Task: estimate the ML-r²SCAN result for v_O^0 in OGa2Ge2 (#164) (at the O-rich extreme).
Answer: defect formation enthalpy ΔHf 3.66 eV

Task: estimate the ML-r²SCAN result for v_Bi^0 in Bi2Cu4O5 (#5) (at the Bi-rich extreme).
Answer: defect formation enthalpy ΔHf 2.29 eV

Task: estimate the ML-r²SCAN result for a neutral Tm vacancy in TmBO3 (Ama2) (Tm-rich).
Answer: defect formation enthalpy ΔHf 14.84 eV

Task: estimate the ML-r²SCAN result for v_Ni^0 in SrNi4P6 (#15) (at the Ni-rich extreme).
Answer: defect formation enthalpy ΔHf 2.07 eV

Task: estimate the ML-r²SCAN+rVV10 result for v_Te^0 in YSb3Te6 (#11) (at the Te-rich extreme).
Answer: defect formation enthalpy ΔHf 1.21 eV

Q: What does ML-r²SCAN+U give for a neutral Pt vacancy in Zn2PtO3 (Immm) (Pt-rich)?
A: The defect formation enthalpy ΔHf is 0.31 eV.

Q: What does ML-r²SCAN+rVV10 give for v_Se^0 in Sr3LaAsO2Se (#7) (at the Se-rich extreme)?
A: The defect formation enthalpy ΔHf is 5.42 eV.

Q: What does ML-r²SCAN give for v_N^0 in Ti2Re2C2N (#164) (at the N-rich extreme)?
A: The defect formation enthalpy ΔHf is 1.97 eV.

Task: estimate the ML-r²SCAN+rVV10 result for v_Te^0 in RbBa2BiTe4 (#65) (at the Te-rich extreme).
Answer: defect formation enthalpy ΔHf 2.56 eV

Q: What does ML-r²SCAN give for Va_V^0 in VMn3 (#139) (at the V-rich extreme)?
A: The defect formation enthalpy ΔHf is 2.41 eV.

Q: What does ML-r²SCAN give for v_Si^0 in Fe4GeSi (#156) (at the Si-rich extreme)?
A: The defect formation enthalpy ΔHf is 1.41 eV.

Task: estimate the ML-r²SCAN result for v_Ho^0 in PbHoCuSe3 (#10) (at the Ho-rich extreme).
Answer: defect formation enthalpy ΔHf 6.59 eV

Task: estimate the ML-r²SCAN result for a neutral N vacancy in Ti4CN3 (P2/c) (N-rich).
Answer: defect formation enthalpy ΔHf 2.96 eV

Task: estimate the ML-r²SCAN result for a neutral S vacancy in Ca2SiS4 (P21/m) (S-rich).
Answer: defect formation enthalpy ΔHf 2.79 eV

Task: estimate the ML-r²SCAN result for v_S^0 in Chevrel-phase SnMo6S8 (at the S-rich extreme).
Answer: defect formation enthalpy ΔHf 2.69 eV

Q: What does ML-r²SCAN+rVV10 give for a neutral Te vacancy in Mg7Zn2Sb2Te6 (P-3m1) (Te-rich)?
A: The defect formation enthalpy ΔHf is 3.66 eV.